Neural-network predictions for real and hypothetical materials (not calculations)

Q: What does ML-DFT (r2SCAN) give for Sc9Fe2SnRu4Rh6 [Cmm2]?
A: The speed of longitudinal sound waves is 5.64 km s⁻¹.

Q: What does ML-DFT (r2SCAN) give for Sc<sub>4</sub>HfY<sub>3</sub> [No. 123]?
A: The speed of longitudinal sound waves is 4.37 km s⁻¹.

Task: estimate the ML-DFT (r2SCAN) result for Ga<sub>4</sub>Ge<sub>3</sub> [No. 6].
Answer: speed of longitudinal sound waves 4.65 km s⁻¹

Q: What does ML-DFT (r2SCAN) give for AcBPt<sub>2</sub> [No. 221]?
A: The speed of longitudinal sound waves is 3.62 km s⁻¹.

Task: estimate the ML-DFT (r2SCAN) result for BaLiPS4 [I-4].
Answer: speed of longitudinal sound waves 3.96 km s⁻¹

Task: estimate the ML-DFT (r2SCAN) result for Fe<sub>2</sub>In<sub>3</sub>Pt [No. 121].
Answer: speed of longitudinal sound waves 3.94 km s⁻¹

Q: What does ML-DFT (r2SCAN) give for U<sub>12</sub>Re<sub>5</sub>N<sub>15</sub> [No. 191]?
A: The speed of longitudinal sound waves is 4.86 km s⁻¹.

Q: What does ML-DFT (r2SCAN) give for ZrIrSe [No. 216]?
A: The speed of longitudinal sound waves is 4.38 km s⁻¹.

Task: estimate the ML-r2SCAN+rVV10 result for MgMnS4 [P21/c].
Answer: speed of longitudinal sound waves 6.26 km s⁻¹

Task: estimate the ML-DFT (r2SCAN) result for LiBF<sub>4</sub> [No. 62].
Answer: speed of longitudinal sound waves 4.06 km s⁻¹

Task: estimate the ML-DFT (r2SCAN) result for OsPt<sub>15</sub>Si<sub>8</sub> [No. 216].
Answer: speed of longitudinal sound waves 4.68 km s⁻¹

Task: estimate the ML-r2SCAN+rVV10 result for AgMgInSe<sub>3</sub> [No. 8].
Answer: speed of longitudinal sound waves 3.76 km s⁻¹

Task: estimate the ML-r2SCAN+U result for LiAc(HPO<sub>3</sub>)<sub>2</sub> [No. 122].
Answer: speed of longitudinal sound waves 4.75 km s⁻¹

Task: estimate the ML-DFT (r2SCAN) result for Sc<sub>4</sub>C<sub>2</sub>Ge [No. 63].
Answer: speed of longitudinal sound waves 7.47 km s⁻¹

Task: estimate the ML-DFT (r2SCAN) result for Y4RhMg [F-43m].
Answer: speed of longitudinal sound waves 4.19 km s⁻¹

Q: What does ML-DFT (r2SCAN) give for ZrZn<sub>12</sub> [No. 139]?
A: The speed of longitudinal sound waves is 5.03 km s⁻¹.

Task: estimate the ML-r2SCAN+rVV10 result for Ag<sub>2</sub>AlGeS<sub>5</sub> [No. 44].
Answer: speed of longitudinal sound waves 4.16 km s⁻¹

Task: estimate the ML-DFT (r2SCAN) result for Y<sub>2</sub>Ag<sub>4</sub>Zn<sub>3</sub>Sn [No. 115].
Answer: speed of longitudinal sound waves 3.76 km s⁻¹

Q: What does ML-r2SCAN+U give for La<sub>3</sub>Al<sub>2</sub>VO<sub>9</sub> [No. 12]?
A: The speed of longitudinal sound waves is 7.44 km s⁻¹.

Q: What does ML-r2SCAN+rVV10 give for Y<sub>2</sub>AlS [No. 166]?
A: The speed of longitudinal sound waves is 5.48 km s⁻¹.

Task: estimate the ML-DFT (r2SCAN) result for CaZr5Se5S8 [C2/m].
Answer: speed of longitudinal sound waves 3.94 km s⁻¹

Q: What does ML-DFT (r2SCAN) give for LaAl<sub>5</sub>Cu<sub>4</sub>Sn<sub>5</sub>Pd<sub>4</sub> [No. 123]?
A: The speed of longitudinal sound waves is 4.65 km s⁻¹.

Q: What does ML-r2SCAN+rVV10 give for HgSiSe [No. 156]?
A: The speed of longitudinal sound waves is 2.55 km s⁻¹.

Task: estimate the ML-DFT (r2SCAN) result for TiMnIr<sub>4</sub>Ga<sub>2</sub> [No. 146].
Answer: speed of longitudinal sound waves 4.95 km s⁻¹

Task: estimate the ML-DFT (r2SCAN) result for Sr<sub>2</sub>RhAg [No. 11].
Answer: speed of longitudinal sound waves 3.34 km s⁻¹

Q: What does ML-DFT (r2SCAN) give for Na<sub>4</sub>Y<sub>3</sub>InNi<sub>6</sub>Ge<sub>13</sub> [No. 38]?
A: The speed of longitudinal sound waves is 4.67 km s⁻¹.

Q: What does ML-DFT (r2SCAN) give for La2PdCu2 [C2/m]?
A: The speed of longitudinal sound waves is 3.35 km s⁻¹.

Task: estimate the ML-DFT (r2SCAN) result for Mg<sub>2</sub>Pd<sub>2</sub>Si [No. 15].
Answer: speed of longitudinal sound waves 4.96 km s⁻¹

Q: What does ML-r2SCAN+rVV10 give for Sb18H12N2NiS2 [P21/c]?
A: The speed of longitudinal sound waves is 2.69 km s⁻¹.

Q: What does ML-DFT (r2SCAN) give for NaCoSb [No. 129]?
A: The speed of longitudinal sound waves is 3.61 km s⁻¹.

Q: What does ML-DFT (r2SCAN) give for Sc<sub>6</sub>PdSb<sub>2</sub> [No. 189]?
A: The speed of longitudinal sound waves is 5.19 km s⁻¹.

Task: estimate the ML-DFT (r2SCAN) result for TiRhIrPb [No. 47].
Answer: speed of longitudinal sound waves 4.37 km s⁻¹